1. C20H24N2O6 (space group P-1): ML-hybrid DFT (HSE06) cell volume per atom 9.13 Å³/atom
2. Ge2PdSb2 (space group Imm2): ML-r²SCAN+rVV10 cell volume per atom 23.0 Å³/atom